Machine-learning estimates, not calculations

V(100) on AuSn(10-11)
functional: ML-r²SCAN+rVV10
work of separation: 3.19 J/m²